Approximate values from a learned model for materials that may not exist.

compound & functional & remark & result \\
\hline
LaYO3/BaZr0.5Sn0.5O3 on La0.5Bi0.5In0.5Y0.5O3(001) & an ML model of a dielectric-dependent hybrid+SOC & this method failed a lab check & E$_{v}$(LaYO$_{3}$) - E$_{v}$(BaZr$_{0.5}$Sn$_{0.5}$O$_{3}$) 0.41 eV \\
β-In$_{0.25}$Ga$_{1.75}$O$_{3}$/β-Al$_{1.5}$Ga$_{0.5}$O$_{3}$ heterojunction, coherently strained to (001)-oriented β-Ga$_{2}$O$_{3}$ & an ML model of a dielectric-dependent hybrid+SOC & this method failed a lab check & E$_{v}$(β-In$_{0.25}$Ga$_{1.75}$O$_{3}$) - E$_{v}$(β-Al$_{1.5}$Ga$_{0.5}$O$_{3}$) 0.28 eV \\
Ba$_{0.5}$Sr$_{0.5}$Zr$_{0.5}$Sn$_{0.5}$O$_{3}$/Ba$_{0.5}$Pb$_{0.5}$Zr$_{0.5}$Hf$_{0.5}$O$_{3}$ heterojunction, coherently strained to (001)-oriented Ba$_{0.5}$Pb$_{0.5}$Zr$_{0.5}$Hf$_{0.5}$O$_{3}$ & an ML model of a dielectric-dependent hybrid+SOC & this method failed a lab check & E$_{v}$(Ba$_{0.5}$Sr$_{0.5}$Zr$_{0.5}$Sn$_{0.5}$O$_{3}$) - E$_{v}$(Ba$_{0.5}$Pb$_{0.5}$Zr$_{0.5}$Hf$_{0.5}$O$_{3}$) -0.91 eV \\
SrZr$_{0.75}$Hf$_{0.25}$O$_{3}$/La$_{0.5}$Y$_{0.5}$InO$_{3}$ heterojunction, coherently strained to (001)-oriented LaIn$_{0.5}$Lu$_{0.5}$O$_{3}$ & an ML model of a dielectric-dependent hybrid+SOC & this method failed a lab check & E$_{v}$(SrZr$_{0.75}$Hf$_{0.25}$O$_{3}$) - E$_{v}$(La$_{0.5}$Y$_{0.5}$InO$_{3}$) -0.57 eV \\
CaSn$_{0.5}$Ti$_{0.5}$O$_{3}$/PbHfO$_{3}$ heterojunction, coherently strained to (001)-oriented K$_{0.5}$Ag$_{0.5}$NbO$_{3}$ & an ML model of a dielectric-dependent hybrid+SOC & this method failed a lab check & E$_{v}$(CaSn$_{0.5}$Ti$_{0.5}$O$_{3}$) - E$_{v}$(PbHfO$_{3}$) -1.19 eV \\
PbZr$_{0.5}$Hf$_{0.5}$O$_{3}$/LaLuO$_{3}$ heterojunction, coherently strained to (001)-oriented CaHfO$_{3}$ & an ML model of a dielectric-dependent hybrid+SOC & this method failed a lab check & E$_{v}$(PbZr$_{0.5}$Hf$_{0.5}$O$_{3}$) - E$_{v}$(LaLuO$_{3}$) 0.24 eV \\
La$_{0.5}$Y$_{0.5}$ScO$_{3}$/YScO$_{3}$ heterojunction, coherently strained to (001)-oriented SrZr$_{0.5}$Ti$_{0.5}$O$_{3}$ & an ML model of a dielectric-dependent hybrid+SOC & this method failed a lab check & E$_{v}$(La$_{0.5}$Y$_{0.5}$ScO$_{3}$) - E$_{v}$(YScO$_{3}$) -0.07 eV \\
β-Al$_{1.5}$In$_{0.5}$O$_{3}$/β-AlLuO$_{3}$ heterojunction, coherently strained to ($\bar{2}$01)-oriented β-Al$_{0.5}$Ga$_{1.5}$O$_{3}$ & an ML model of a dielectric-dependent hybrid+SOC & this method failed a lab check & E$_{v}$(β-Al$_{1.5}$In$_{0.5}$O$_{3}$) - E$_{v}$(β-AlLuO$_{3}$) -0.23 eV \\
β-Ga$_{2}$O$_{3}$/β-AlIn$_{0.25}$Ga$_{0.75}$O$_{3}$ heterojunction, coherently strained to ($\bar{2}$01)-oriented β-Al$_{0.25}$In$_{0.25}$Ga$_{1.5}$O$_{3}$ & an ML model of a dielectric-dependent hybrid+SOC & this method failed a lab check & E$_{v}$(β-Ga$_{2}$O$_{3}$) - E$_{v}$(β-AlIn$_{0.25}$Ga$_{0.75}$O$_{3}$) 0.08 eV \\
K$_{0.5}$Na$_{0.5}$NbO$_{3}$/PbTiO$_{3}$ heterojunction, coherently strained to (001)-oriented NaTa$_{0.75}$Sb$_{0.25}$O$_{3}$ & an ML model of a dielectric-dependent hybrid+SOC & this method failed a lab check & E$_{v}$(K$_{0.5}$Na$_{0.5}$NbO$_{3}$) - E$_{v}$(PbTiO$_{3}$) -1.28 eV \\
KNbO$_{3}$/SrHfO$_{3}$ heterojunction, coherently strained to (001)-oriented K$_{0.5}$Na$_{0.5}$TaO$_{3}$ & an ML model of a dielectric-dependent hybrid+SOC & this method failed a lab check & E$_{v}$(KNbO$_{3}$) - E$_{v}$(SrHfO$_{3}$) 0.33 eV \\
NaSbO$_{3}$/KTa$_{0.75}$Nb$_{0.25}$O$_{3}$ heterojunction, coherently strained to (001)-oriented NaTaO$_{3}$ & an ML model of a dielectric-dependent hybrid+SOC & this method failed a lab check & E$_{v}$(NaSbO$_{3}$) - E$_{v}$(KTa$_{0.75}$Nb$_{0.25}$O$_{3}$) -0.68 eV \\